Estimates for ideal, clean interfaces

crystal  theory  remark  ideal work of separation [J/m^2]
P63/mmc Ru(10-10) on F-43m InAs(110)  ML-estimated r2SCAN+rVV10  this method failed a lab check: work of separation  2.6